At the ML-r2SCAN level, V5Cu6Li6SbO24 (space group P1) shows a bulk modulus of 78 GPa.
At the ML-r2SCAN level, Pd8Sn2Ag3Gd3 (space group P4/nmm) shows a bulk modulus of 115 GPa.
At the ML-r2SCAN level, Sr3Ca2P3O12F (space group P1) shows a bulk modulus of 83 GPa.
According to ML-r²SCAN+rVV10, HgHf2GeTe2 (space group P63/mmc) has a bulk modulus of 44.8 GPa.
According to ML-r2SCAN, ZnAl2SiN4 (space group Pmc21) has a bulk modulus of 214 GPa.
According to ML-r2SCAN, Mg13Dy (space group Pmn21) has a bulk modulus of 40.1 GPa.
At the ML-r2SCAN level, Ag9Ta5Na6Se20 (space group P2) shows a bulk modulus of 17.2 GPa.
At the ML-r²SCAN+rVV10 level, BiCaS2F (space group P4/nmm) shows a bulk modulus of 61 GPa.
According to ML-r2SCAN, Ho2AlIn8RhAu7 (space group P4/nmm) has a bulk modulus of 99 GPa.
According to ML-r²SCAN+rVV10, HfPbN2 (space group R-3m) has a bulk modulus of 157 GPa.
At the ML-r²SCAN+rVV10 level, Sn2Al2BeN4 (space group P21/m) shows a bulk modulus of 83 GPa.
According to ML-r2SCAN, ScRbSeS (space group P21) has a bulk modulus of 31.0 GPa.
At the ML-r2SCAN level, Sc6As5S (space group C2/m) shows a bulk modulus of 94 GPa.
According to ML-r2SCAN, V2Cu2O7 (space group C2/m) has a bulk modulus of 85 GPa.
According to ML-r2SCAN, Zn8ZrHf6Ge7 (space group Immm) has a bulk modulus of 125 GPa.
At the ML-r²SCAN+rVV10 level, W2SbSe2 (space group P21/m) shows a bulk modulus of 87 GPa.
According to ML-r2SCAN, Ru2Sr5O9Br2 (space group P63/mmc) has a bulk modulus of 58 GPa.
According to ML-r2SCAN, W2LiO4Br5 (space group P-1) has a bulk modulus of 17.5 GPa.
According to ML-r²SCAN+U, Ti2Cr4O9 (space group Cc) has a bulk modulus of 213 GPa.
According to ML-LDA, Nb2ScSi2 (space group P4/mbm) has a bulk modulus of 177 GPa.
At the ML-r2SCAN level, ErSi (space group Cmcm) shows a bulk modulus of 98 GPa.
According to ML-r²SCAN+rVV10, LaSc4Co6Te4Au (space group P4/mmm) has a bulk modulus of 94 GPa.
According to ML-r²SCAN+rVV10, CeBa2N2 (space group P4/nmm) has a bulk modulus of 38.2 GPa.
According to ML-r2SCAN, Ag10Mg3Y4 (space group Cmce) has a bulk modulus of 74 GPa.